Estimates for ideal, clean interfaces

| crystal | method | remark | interfacial work of separation [J/m²] |
|---|---|---|---|
| tetragonal TaAs(001) grown on monoclinic Ag2SiS3(001) | ML-estimated r2SCAN+rVV10 | this method failed a lab check: work of separation | 2.1 |
| β-Ta2N(0001) grown on cubic Ir(100) | ML-estimated r2SCAN+rVV10 | - | 7.6 |
| tetragonal Co2B(101) grown on orthorhombic CaTiO3(001) | ML-estimated r2SCAN+rVV10 | this method failed a lab check: work of separation | 1.2 |
| L12 TmIn3(100) grown on rhombohedral Ga3PO7(11-20) | ML-estimated r2SCAN+rVV10 | this method failed a lab check: work of separation | 2.7 |
| rhombohedral RbLaS2(0001) grown on tetragonal SnO2(101) | ML-estimated r2SCAN+rVV10 | - | 0.4 |
| hexagonal Hf(0001) grown on orthorhombic BaCO3(001) | ML-estimated r2SCAN+rVV10 | this method failed a lab check: work of separation | 1 |
| Pm-3m MgPd(110) on R-3m SnSb2Te4(0001) | ML-estimated r2SCAN+rVV10 | this method failed a lab check: work of separation | 1 |
| cubic GaP(100) grown on rhombohedral YI3(0001) | ML-estimated r2SCAN+rVV10 | - | 0.2 |